Approximate values: calculated results with some random noise added.

Next is C on O's site next to Si on In's site in bixbyite In2O3 (Ia-3) (remark: the host may rearrange around C_O–Si_In(+7); C_O–Si_In(+7) may not be converged; C_O–Si_In(+5) has rearranged away from the named sites; C_O–Si_In(+5) may not be converged), where approximate DFT (r2SCAN) puts the (7+/5+) CTL above the VBM at about 0.23 eV.
Entry for Be on Si's site next to Be on Si's site in 4H-SiC (P63mc) (remark: Be_Si–Be_Si(0) may not be converged; Be_Si–Be_Si can rearrange into a lower defect): approximate hybrid DFT (HSE06) binding energy for neutral pair from neutral constituents (positive means attraction) = 1.02 eV.
When amorphous Al0.6Hf0.4O1.7 on InGaAs2 (remark: this method failed its lab check) is treated with approximate r2SCAN with hybrid band edges, after melting in r2SCAN, the valence band offset (barrier for holes from InGaAs2 into Al0.6Hf0.4O1.7) is 3.50 eV.
Evaluating the (+/−) CTL above the VBM for the yttrium–carbon complex (Y_{Zr}–C_{O}) in HZO (Pc, No. 7, compositionally ordered alloy) with approximate DFT (r2SCAN) gives about 2.32 eV.
We consider Te substituting for Ge or Si at the interface between Si0.5Ge0.5 and the Ge(001) substrate (1.55 x 10^14 cm^-2) (remark: the alloy is an ordered stand-in), for which the approximate hybrid DFT (HSE06) energy of segregation to the interface from within Si0.5Ge0.5 is about 0.07 eV.
If approximate r2SCAN+rVV10 with HSE06 band edges is used for hexagonal MoSe2(0001) covered by hexagonal MoC(11-20) (remark: this method failed a lab check: a barrier's change between two metals on one substrate), the resulting hole injection barrier is about 0.42 eV.
Using approximate DFT (r2SCAN), we find that the (+/0) CTL above the VBM for the scandium–scandium complex (Sc_{Hf}–Sc_{Hf}) in HZO (Pc, No. 7, compositionally ordered alloy) (remark: the host may rearrange around Sc_Hf–Sc_Hf(+1)) is -0.21 eV.
When magnesium in silver at 750 K is treated with approximate DFT (r2SCAN), the GB segregation free energy is 0.06 eV.
The table lists the approximate DFT (r2SCAN) minimum energy found with respect to the nearest pair for charge -2 and defect–defect distance 4.63 Å for the scandium–nitrogen complex (Sc_{Zr}–N_{O}) in baddeleyite (zirconium dioxide) as about -0.2 eV.
